Estimates for ideal, clean interfaces

YNi₂(100)/Ti(0001); ML-predicted r²SCAN+rVV10; work of separation: 3.9 J/m²
α-W(110)/LiH(100); ML-predicted r²SCAN+rVV10 (remark: this method failed a lab check: work of separation); work of separation: 1.3 J/m²
P6222 TaGe2(10-10) on P63/mmc Co(10-10); ML-predicted r²SCAN+rVV10; work of separation: 3.4 J/m²
Fm-3m Al(111) on Fm-3m RbCl(100); ML-predicted r²SCAN+rVV10 (remark: this method failed a lab check: work of separation); work of separation: 0.3 J/m²